Surrogate-model predictions

* LaAlO3(10-14) (R-3c) on a Cr2O3(01-12) (R-3c) substrate: ML-estimated r²SCAN+rVV10 work of separation 1.4 J/m²
* Y2BiO2(001) (I4/mmm) on an InTe(100) (Fm-3m) substrate: ML-estimated r²SCAN+rVV10 work of separation 2 J/m²
* Ti3InN(110) (Pm-3m) on a PtP2(100) (Pa-3) substrate: ML-estimated r²SCAN+rVV10 (remark: this method failed a lab check: work of separation) work of separation 3.9 J/m²
* Cmc21 MoP2(010) on I41/amd LuVO4(110): ML-estimated r²SCAN+rVV10 (remark: this method failed a lab check: work of separation) work of separation 0.6 J/m²
* P63/mmc SrCuAs(10-12) on I-42d CdSnP2(110): ML-estimated r²SCAN+rVV10 work of separation 1.3 J/m²
* HoS(100) (Fm-3m) on an Ir3Si4(100) (Pnma) substrate: ML-estimated r²SCAN+rVV10 work of separation 2 J/m²
* ZrTe2(0001) (P-3m1) on a Ti5Si4(100) (P4_12_12) substrate: ML-estimated r²SCAN+rVV10 work of separation 1.5 J/m²
* I4/m Zr5Te4(110) on P42/mnm RuO2(110): ML-estimated r²SCAN+rVV10 work of separation 2.4 J/m²
* R-3m MoB2(01-12) on Fm-3m Co(111): ML-estimated r²SCAN+rVV10 work of separation 3.6 J/m²
* I41/a SrWO4(101) on I-42d CuInTe2(110): ML-estimated r²SCAN+rVV10 work of separation 0.4 J/m²
* BaMg2Sb2(10-11) (P-3m1) on a BaSiF6(11-20) (R-3m) substrate: ML-estimated r²SCAN+rVV10 work of separation 0.4 J/m²
* LiPb(10-11) (R-3m) on a Pt2Si(101) (I4/mmm) substrate: ML-estimated r²SCAN+rVV10 work of separation 2.3 J/m²
* CoGa(110) (Pm-3m) on a Cr(100) (Im-3m) substrate: ML-estimated r²SCAN+rVV10 work of separation 3.3 J/m²
* Fd-3m PrMg2(111) on Pmmn Cu3Al(100): ML-estimated r²SCAN+rVV10 work of separation 2.3 J/m²
* LiGa(111) (Fd-3m) on a Mg4Ta2O9(0001) (P-3c1) substrate: ML-estimated r²SCAN+rVV10 (remark: this method failed a lab check: work of separation) work of separation 1.3 J/m²
* CuI(110) (F-43m) on a Zn2SnO4(001) (Imma) [spinel (100)] substrate: ML-estimated r²SCAN+rVV10 work of separation 0.8 J/m²
* I-42d CuGaSe2(103) on I-42m Cu2CdGeSe4(103): ML-estimated r²SCAN+rVV10 work of separation 0.9 J/m²
* Ho(0001) (P6_3/mmc) on a BaF2(110) (Fm-3m) substrate: ML-estimated r²SCAN+rVV10 (remark: this method failed a lab check: work of separation) work of separation 1 J/m²
* P-6m2 NbN(10-10) on P63/mmc PdTe(10-10): ML-estimated r²SCAN+rVV10 work of separation 0.4 J/m²
* Co2AlSi2(01-11) (P-3m1) on a CaS(100) (Fm-3m) substrate: ML-estimated r²SCAN+rVV10 (remark: this method failed a lab check: work of separation) work of separation 0.7 J/m²
* film of Al(001) on ZnF2(100) (rutile structure): ML-estimated r²SCAN+rVV10 (remark: this method has passed no lab check, and failed one on pairs that react) work of separation 1.2 J/m²
* BP(110) (F-43m) on a Pb2O3(100) (P2_1/c) substrate: ML-estimated r²SCAN+rVV10 work of separation 0.5 J/m²
* Sn(110) (I4_1/amd) on a WS2(0001) (P6_3/mmc) substrate: ML-estimated r²SCAN+rVV10 (remark: this method failed a lab check: work of separation) work of separation 0.4 J/m²
* CuAl2(110) (I4/mcm) on a CdSe(0001)B (P6_3mc) substrate: ML-estimated r²SCAN+rVV10 (remark: this method failed a lab check: work of separation) work of separation 1.1 J/m²
* WN(10-10) (P-6m2) on a Co2B(110) (I4/mcm) substrate: ML-estimated r²SCAN+rVV10 work of separation 3.7 J/m²
* Pm-3m NbRh3(110) on P6222 NbGe2(10-10): ML-estimated r²SCAN+rVV10 work of separation 4.4 J/m²
* NiAs(10-10) (P6_3/mmc) on a PbS(110) (Fm-3m) substrate: ML-estimated r²SCAN+rVV10 (remark: this method failed a lab check: work of separation) work of separation 0.7 J/m²
* Pm-3m PdCu3(111) on P21 Te2O5(001): ML-estimated r²SCAN+rVV10 (remark: this method failed a lab check: work of separation) work of separation 1.2 J/m²
* Ir(111) on Re-ended ReB2(0001) (rhenium diboride structure): ML-estimated r²SCAN+rVV10 (remark: this method has passed no lab check, and failed one on pairs that react) work of separation 5.6 J/m²
* Ta(110) (Im-3m) on a TaGe2(10-10) (P6_222) substrate: ML-estimated r²SCAN+rVV10 work of separation 3.8 J/m²
* GdVO4(110) (I4_1/amd) on a MgSiAs2(100) (I-42d) substrate: ML-estimated r²SCAN+rVV10 work of separation 1 J/m²
* Ni3Si(110) (Pm-3m) on a Co2FeSi(110) (Fm-3m) substrate: ML-estimated r²SCAN+rVV10 work of separation 4.7 J/m²